Estimates from a network trained on simulations for possibly hypothetical materials:

We ran ML-DFT-r2SCAN on monoclinic Ge2TeS6 (P21/c) and found that its r2SCAN high-frequency relative permittivity is 6.34. We ran ML-r²SCAN+rVV10 on monoclinic AuGaTeSe (Cc) and found that its CBM effective mass is 0.249 m_0. We ran ML-r²SCAN+rVV10 on the (1 1 1) surface plane of tetragonal PtSnTe (P4/nmm) and found that its workfunction is 4.59 eV. When a Ta5B6 contact on aluminum antimonide (110) is calculated with ML-r²SCAN with HSE06 band edges (remark: this method failed a lab check), the n-type barrier height is 0.79 eV. When the (1 0 7) surface plane of tetragonal Li2PuGe2 (I4/mmm) is calculated with ML-DFT-r2SCAN, the workfunction is 3.38 eV. We ran ML-DFT-r2SCAN on orthorhombic Zr6Cu2Co (Immm) and found that its modulus of elasticity in shear is 35.3 GPa. We ran ML-RPBE on the (3 0 1) surface plane of tetragonal Au4Ir4Bi (I4/mmm) and found that its adsorption energy of atomic oxygen at the GGA-RPBE level is 1.23 eV. We ran ML-DFT-HSE06 on monoclinic Na2Mg(H2As2O7)2·4H2O (P21/m) and found that its predicted band gap is 5.89 eV. When a-As–Te (59 at.% As and 41 at.% Te) is calculated with an ML model of a learned potential, the mass density (ρ) is 5.23 g/cm^3. When the (0001) surface of Mg5Zn4O9 (P-3m1) (from the bulk band edges) is calculated with ML-DFT-HSE06, the ionization potential is 6.11 eV. When Pmmn Ag3Sn(100) on Pmc21 InGaN2(110) [wurtzite (10-10)] is calculated with ML-r²SCAN+rVV10 with HSE06 band edges (remark: this method failed a lab check), the n-type barrier height is -0.01 eV. We ran ML-DFT-r2SCAN on amorphous Zr61Bi22Ta10Hf7 oxide (remark: a learned potential made the glass) and found that its DC dielectric constant is 24.4. We ran ML-RPBE on the (1 1 0) surface plane of orthorhombic YAlSe2 (Cmcm) and found that its adsorption energy of atomic oxygen at the GGA-RPBE level is -1.36 eV. When Te_i in orthorhombic ordered ZnTe0.75S0.25 (Pmn21) is calculated with ML-DFT-HSE06 (remark: further charges may be stable), the E(+/0) - E_VBM is 0.36 eV. We ran ML-DFT-r2SCAN on the a-SiO2/a-HfO2 interface with Y–Ga oxide interlayer (cation ratio 75:25) (remark: a learned potential made the glass; this method failed a lab check; the HfO2 is largely crystalline) and found that its Vth change is -0.295 V. When hexagonal MgBe3O4 (P63mc) is calculated with ML-HSE06, on the structure from r²SCAN+U, the optical permittivity ε_opt is 2.84. When Vac_Al migration in hexagonal V2AlGe (P63/mmc) (path: the easiest) is calculated with ML-r²SCAN on a learned potential's paths, the barrier height for migration is 0.73 eV. When monoclinic UZr2N3 (C2/m) is calculated with ML-DFT-r2SCAN, the bulk elastic modulus is 225 GPa. We ran ML-r²SCAN+rVV10 with HSE06 band edges on the strontium hafnate (010)/cadmium tin phosphide (110) heterojunction and found that its band offset VBM(film) − VBM(substrate) is -2.32 eV. We ran ML-DFT-r2SCAN on a-GeTeLaOx (Ge:Te:La = 61:28:11) (remark: a learned potential made the glass) and found that its DC dielectric constant is 11.5. We ran ML-DFT-r2SCAN on trigonal Ta2NbC3 (P-3m1) and found that its predicted band gap is 0.00 eV. We ran ML-DFT-r2SCAN on a PdZn contact on aluminum nitride (000-1) and found that its interfacial energy γ is 2.12 J/m^2. When the (01-18) surface of Cd2OSe (R3m) is calculated with ML-r²SCAN+rVV10, the surface formation energy is 0.55 J/m^2. When VCo3Ni14Sn (Cm) is calculated with ML-r²SCAN+rVV10, the bulk elastic modulus is 219 GPa.